Estimates, from a fitted model

For each compound: ML-estimated melting temperature [K]; ML-estimated bulk modulus K [GPa]; ML-estimated thermal conductivity [W/(m K)]; ML-estimated hardness [GPa]; ML-estimated volume per atom [Å^3]
manganese sulfide MnS3 1020, 49, 3.1, 3.63, 19.44
K2AlGaH8 543, 13, 2.1, 1.33, 14.85
Rb4Ba(PZn3)4 1034, 38, 1.2, 2.85, 23.6
gallium copper antimonide GaCuSb 829, 70, 26, 4.38, 19.53
cadmium neodymium oxide Cd0.99Nd0.01O 1628, 150, 6.6, 3.90, 13.05
TcHO4 (I41/a) 490, 21, 2.7, 2.09, 12.93
Ag2CoSb 1005, 100, 22, 2.29, 16.81
SrMg(SiS3)2 (C2/c) 1233, 44, 1.5, 3.07, 21.9
barium zinc fluoride BaZn3F8 (Fm-3m) 1178, 73, 1.8, 2.38, 13.02
SrHgF4 1138, 76, 1.5, 1.38, 15.18
copper antimonide Cu5Sb2 1042, 100, 46, 3.47, 15.36
YbFe2 1359, 100, 14, 3.89, 16.15
BeF4Sr 1091, 59, 2.9, 2.38, 12.63
Ce-Ir compound Ce3Ir2 1413, 75, 1.7, 3.00, 24.6
rubidium cadmium bromide Rb3CdBr5 812, 13, 0.65, 0.330, 36.6
HoS0.99O0.0056C0.0004 2556, 100, 32, 4.54, 20.2
Zn3P2Pb8S2O20 1159, 52, 0.9, 2.87, 15.04
sulfur tetrabromide 308, 9, 1.0, 0.471, 32.7
OSe 496, 19, 3.7, 1.63, 18.76
KRbSb2I2Cl10 500, 12, 0.57, 0.78, 32.4
CuBi0.8Tl0.2P2Se6 810, 32, 1.3, 1.41, 24.8
rubidium manganese iodide RbMnI3 793, 14, 0.59, 0.58, 38.9
elemental fluorine (Im-3m) 75.9, 3.9, 2.8, 0.51, 15.47
osmium telluride OsTe6 878, 29, 6.3, 1.47, 29.9